crystal, method, remark, n-type Schottky barrier [eV]
NiSi2 deposited on ZnO(10-10), ML-r2SCAN with HSE06 band edges, this method failed a lab check, -0.1
"Pd5In3 deposited on Si(111), with S segregated at the interface", ML-r2SCAN with HSE06 band edges, this method failed a lab check, 0.5
Ru deposited on AlGaN2(000-1), ML-r2SCAN with HSE06 band edges, this method failed a lab check, 2.1
Au3Cu on ZnO(000-1), ML-r2SCAN with HSE06 band edges, this method failed a lab check, 0.9
V3B2 deposited on AlAs(001), ML-r2SCAN with HSE06 band edges, this method failed a lab check, 0.8
CaSn3 deposited on c-BN(001), ML-r2SCAN with HSE06 band edges, this method failed a lab check, 3.5
Ni2Ga3 deposited on GaAs(110), ML-r2SCAN with HSE06 band edges, this method failed a lab check, 0.7
ScIr2 on GaN(10-10), ML-r2SCAN with HSE06 band edges, this method failed a lab check, 1.3
TiRu deposited on 3C-SiC(110), ML-r2SCAN with HSE06 band edges, this method failed a lab check, 0.4
LaRu2 deposited on O-terminated diamond(111), ML-r2SCAN with HSE06 band edges, this method failed a lab check, 4.2
WC on GaAs(001), ML-r2SCAN with HSE06 band edges, this method failed a lab check, 0.6
CrB deposited on Si(111), ML-r2SCAN with HSE06 band edges, this method failed a lab check, 0.6
Ti2Pd3 deposited on 3C-SiC(110), ML-r2SCAN with HSE06 band edges, this method failed a lab check, 0.5
NiAs on 3C-SiC(110), ML-r2SCAN with HSE06 band edges, this method failed a lab check, 0.6
AuIn2 on Si(001), ML-r2SCAN with HSE06 band edges, this method failed a lab check, 0.7
CuTe deposited on AlN(000-1), ML-r2SCAN with HSE06 band edges, this method failed a lab check, 3.6
CuSe2 deposited on AlGaAs2(001), ML-r2SCAN with HSE06 band edges, this method failed a lab check, 1.1
Pt deposited on c-BN(001), ML-r2SCAN with HSE06 band edges, this method failed a lab check, 3.5
ScCo deposited on 4H-SiC(0001), ML-r2SCAN with HSE06 band edges, this method failed a lab check, 1.3
BeCu on InAlAs2(110), ML-r2SCAN with HSE06 band edges, this method failed a lab check, 0.4
"ScGa2 on Si(111), with segregated Ge", ML-r2SCAN with HSE06 band edges, this method failed a lab check, 0.2
NbB deposited on Ga2AsP(001), ML-r2SCAN with HSE06 band edges, this method failed a lab check, 1.0
Lu5Si3 deposited on β-Ga2O3(100), ML-r2SCAN with HSE06 band edges, this method failed a lab check, 0.0
NbNi3 deposited on 3C-SiC(110), ML-r2SCAN with HSE06 band edges, this method failed a lab check, 0.7
IrSn on O-terminated diamond(001), ML-r2SCAN with HSE06 band edges, this method failed a lab check, 3.2
α-FeSi2 deposited on c-BN(110), ML-r2SCAN with HSE06 band edges, this method failed a lab check, 2.9
Ru2B3 deposited on GaN(000-1), ML-r2SCAN with HSE06 band edges, this method failed a lab check, 0.5
Nb2Se3 deposited on H-terminated diamond(111), ML-r2SCAN with HSE06 band edges, this method failed a lab check, 4.7
Mo2C deposited on Si(110), ML-r2SCAN with HSE06 band edges, this method failed a lab check, 0.4
K on 4H-SiC(0001), ML-r2SCAN with HSE06 band edges, this method failed a lab check, 0.9
AuGa deposited on GaN(10-10), ML-r2SCAN with HSE06 band edges, this method failed a lab check, 1.0
PtIn2 deposited on BAs(001), ML-r2SCAN with HSE06 band edges, this method failed a lab check, 1.4